ML-r2SCAN predicts that an AuCr/a-HfO₂ gate stack, interfacial oxygen 2 nm⁻² (remark: a learned potential made the glass; this method failed a lab check) has an effective work function of 4.6 eV. ML-r2SCAN gives a crystalline Ti₃HfC₄/a-HfO₂ gate stack (remark: a learned potential made the glass; this method failed a lab check) an effective work function of 4.8 eV.